SrPtTe in P63/mmc, (10-12) surface by ML-r2SCAN+rVV10 → surface energy 0.74 J/m2
beryllium monosulfide (BeS) in Imm2, (301) slab by ML-DFT (r2SCAN) → surface energy 0.70 J/m2
HoWO4 in Cmmm, (131) surface by ML-r2SCAN+U → surface energy 1.12 J/m2
(100) Zr4Ga2S surface in Pbam by ML-DFT (r2SCAN) → surface energy 1.56 J/m2
(10-10) Ag8AuTe6 surface in R-3 by ML-r2SCAN+rVV10 → surface energy 0.41 J/m2
(20-3) FeTa2Se6 surface in C2/m by ML-r2SCAN+rVV10 → surface energy 0.21 J/m2
(110) Hf2ZrAs surface in I4/mcm by ML-r2SCAN+rVV10 → surface energy 2.03 J/m2
(010) Sr2PtZn3 surface in Fmmm by ML-DFT (r2SCAN) → surface energy 0.75 J/m2
Rb3As2Te4 in C2/c, (021) surface by ML-DFT (r2SCAN) → surface energy 0.15 J/m2
(101) SnMnRh2 surface in P4/mmm by ML-DFT (r2SCAN) → surface energy 1.77 J/m2
(001) Tl4SnS4 surface in P2_1/c by ML-DFT (r2SCAN) → surface energy 0.14 J/m2
(11-20) GeMo2 surface in P-3m1 by ML-DFT (r2SCAN) → surface energy 1.87 J/m2